Surrogate-model predictions

orthorhombic LiB$_3$O$_5$(100)/orthorhombic GdAlO$_3$(001) interface by ML-estimated r²SCAN+rVV10 -> work of separation 2.1 J/m²